Estimates for ideal, clean interfaces

1. cubic gold(100) on trigonal magnesium iodide (0001): ML-predicted r2SCAN+rVV10 (remark: this method failed a lab check: work of separation) work of separation W_sep 0.4 J/m^2